# A fitted model's guesses for known or invented materials

Calculations on rhombohedral KErTe2 (10-14) on cubic TbNiSb (110) with ML-r²SCAN+rVV10 with HSE06 band edges (remark: 4f levels left out) yield a hole barrier from the film into the substrate of -1.02 eV.
Calculations on brownmillerite-type Ca2Al2O5 (010) on cubic Y3Al5O12 (110) with ML-r²SCAN+rVV10 with HSE06 band edges yield a hole barrier from the film into the substrate of 0.82 eV.
Calculations on P63/mmc MoS2(0001) on C2/c SrAl4O7(110) with ML-r²SCAN+rVV10 with HSE06 band edges yield a hole barrier from the film into the substrate of 0.98 eV.
With ML-r²SCAN+rVV10 with HSE06 band edges, we obtain for tetragonal InGaSb2 (100) [zincblende (110)] on cubic C (100), lattice match 4 a hole barrier from the film into the substrate of 0.68 eV.
Calculations on tetragonal ZnSiAs2 (100) on hexagonal WSe2 (0001) with ML-r²SCAN+rVV10 with HSE06 band edges yield a hole barrier from the film into the substrate of -0.13 eV.
Calculations on rhombohedral BaSnF6 (01-12) on cubic BaGeO3 (110) with ML-r²SCAN+rVV10 with HSE06 band edges yield a hole barrier from the film into the substrate of -3.71 eV.
Calculations on brownmillerite Ba2In2O5 (100) on cubic CaO (100) with ML-r²SCAN+rVV10 with HSE06 band edges yield a hole barrier from the film into the substrate of 1.62 eV.
With ML-r²SCAN+rVV10 with HSE06 band edges, we obtain for cubic GaSb (110) on cubic MgSe2 (100) a hole barrier from the film into the substrate of 1.27 eV.
Calculations on tetragonal BaTiO3 (110) on tetragonal SnO2 (110) with ML-r²SCAN+rVV10 with HSE06 band edges yield a hole barrier from the film into the substrate of 0.47 eV.
Calculations on orthorhombic Sb2Se3 (100) on rhombohedral ZnSnF6 (01-12) with ML-r²SCAN+rVV10 with HSE06 band edges yield a hole barrier from the film into the substrate of 5.58 eV.
With ML-r²SCAN+rVV10 with HSE06 band edges, we obtain for chalcopyrite CuBS2 (103) on rhombohedral Bi2Te2S (0001) a hole barrier from the film into the substrate of -0.24 eV.
Calculations on cubic GaSb (110) on rhombohedral SnSb2Te4 (0001) with ML-r²SCAN+rVV10 with HSE06 band edges yield a hole barrier from the film into the substrate of 0.27 eV.
With ML-r²SCAN+rVV10 with HSE06 band edges, we obtain for cubic ZnSe (100) on rhombohedral SmSI (0001) (remark: 4f levels left out) a hole barrier from the film into the substrate of 1.47 eV.
Calculations on orthorhombic AlTaO4 (010) on tetragonal AuI (001) with ML-r²SCAN+rVV10 with HSE06 band edges yield a hole barrier from the film into the substrate of -2.25 eV.
With ML-r²SCAN+rVV10 with HSE06 band edges, we obtain for tetragonal CdZnTe2 (001) [zincblende (100)] on rhombohedral YOF (0001) a hole barrier from the film into the substrate of 2.95 eV.
With ML-r²SCAN+rVV10 with HSE06 band edges, we obtain for tetragonal Ba4As2O (001) on cubic ScPdSb (110), lattice match 2 a hole barrier from the film into the substrate of -1.14 eV.
Calculations on C2/m Ga2O3(100) on F-43m BN(110), fit 2 with ML-r²SCAN+rVV10 with HSE06 band edges yield a hole barrier from the film into the substrate of -1.30 eV.
Calculations on P63/mmc BaAgP(10-10) on Fdd2 Sr3P4(100) with ML-r²SCAN+rVV10 with HSE06 band edges yield a hole barrier from the film into the substrate of 0.82 eV.
With ML-r²SCAN+rVV10 with HSE06 band edges, we obtain for α-Li3N (11-20) on orthorhombic AgCu2PS4 (010) a hole barrier from the film into the substrate of 0.68 eV.
Calculations on P-4m2 AlInP2(100) [zincblende (110)] on P-421m BaS3(101) with ML-r²SCAN+rVV10 with HSE06 band edges yield a hole barrier from the film into the substrate of 0.40 eV.
Calculations on rhombohedral RbDyS2 (0001) on tetragonal CuInS2 (101) with ML-r²SCAN+rVV10 with HSE06 band edges (remark: 4f levels left out) yield a hole barrier from the film into the substrate of 0.93 eV.
Calculations on Ruddlesden-Popper Ca3Ti2O7 (100) on monoclinic LaVO4 (001) with ML-r²SCAN+rVV10 with HSE06 band edges yield a hole barrier from the film into the substrate of 1.09 eV.
With ML-r²SCAN+rVV10 with HSE06 band edges, we obtain for triclinic In4Sn3O12 (001) on trigonal SiO2 (10-10), lattice match 2 a hole barrier from the film into the substrate of 0.54 eV.
Calculations on C2/m Ga4GeO8(20-1) on Cmc21 Ag2GeS3(110), fit 3 with ML-r²SCAN+rVV10 with HSE06 band edges yield a hole barrier from the film into the substrate of -3.22 eV.
Calculations on scheelite-type ZrGeO4 (001) on tetragonal CaMoO4 (112) with ML-r²SCAN+rVV10 with HSE06 band edges yield a hole barrier from the film into the substrate of -0.06 eV.
With ML-r²SCAN+rVV10 with HSE06 band edges, we obtain for cubic CuCl (110) on cubic Cu3VS4 (110) a hole barrier from the film into the substrate of -0.05 eV.
Calculations on tetragonal Cs2HgO2 (101) on orthorhombic Sr2PdO3 (101) with ML-r²SCAN+rVV10 with HSE06 band edges yield a hole barrier from the film into the substrate of -1.43 eV.
With ML-r²SCAN+rVV10 with HSE06 band edges, we obtain for rock-salt MgO (100) on cubic Ho2O3 (100) (remark: 4f levels left out) a hole barrier from the film into the substrate of 0.01 eV.
With ML-r²SCAN+rVV10 with HSE06 band edges, we obtain for Fd-3m ZnGa2O4(111) on I-42d SiO2(110) a hole barrier from the film into the substrate of 1.29 eV.
With ML-r²SCAN+rVV10 with HSE06 band edges, we obtain for scheelite CaWO4 (001) on rhombohedral Ba3As2O8 (01-12) a hole barrier from the film into the substrate of -0.38 eV.
With ML-r²SCAN+rVV10 with HSE06 band edges, we obtain for cubic C (100) on hexagonal Si3N4 (10-10) a hole barrier from the film into the substrate of 1.23 eV.
Calculations on orthorhombic SrBi2Ta2O9 (100) on tetragonal Ba2ZrO4 (001), lattice match 2 with ML-r²SCAN+rVV10 with HSE06 band edges yield a hole barrier from the film into the substrate of -0.39 eV.